# A fitted model's guesses for materials that may not exist (not calculations)

[ML-r²SCAN] Ba3Cu2Ir3 in C2/m, no. 12: RMS Fermi velocity = 3.48 ×10⁵ m/s
[ML-r²SCAN] V3FeSb4 in Pm, no. 6: RMS Fermi velocity = 1.90 ×10⁵ m/s